Estimates, from a fitted model

For each compound: ML-estimated elastic modulus [GPa]; ML-estimated enthalpy of formation from the elements [eV atom⁻¹]; ML-estimated Debye temperature Θ_D [kelvin]; ML-estimated highest optical phonon frequency [cm⁻¹]; ML-estimated bulk modulus [GPa]
SrSi1.98Ga0.02 | 79 -0.40 372 449 55
Tb4Ti(SO)4 (C2/m) | 130 -3.0 335 594 102
Ti5AgSb2 | 140 -0.48 304 315 112
Ta5Sn3 (I4/mcm) | 170 -0.16 253 243 160
Cr0.85Hf0.15N | 420 -0.8 679 651 267
Ti0.97In0.03 (P63/mmc) | 120 -0.04 396 238 104
Mn0.62Fe0.38B | 360 -0.40 748 785 225
Al0.8Hf0.04Co6.28W0.88 | 260 -0.10 449 311 211